compound	symmetry	method	incompressibility [GPa]
CoV₃	I4/mmm	ML-r2SCAN	207